# Learned estimates of DFT results (not first-principles results)

ML-r2SCAN+rVV10 predicts that YCuNiSe4 (space group Pnma) has a cohesive energy of 4.33 eV/atom.
ML-r2SCAN gives AsCTi2 (space group R3m) a cohesive energy of 5.95 eV/atom.
ML-r2SCAN gives CSiZn6 (space group I4mm) a cohesive energy of 2.42 eV/atom.
ML-r2SCAN predicts that Ni14HfAl (space group Amm2) has a cohesive energy of 4.86 eV/atom.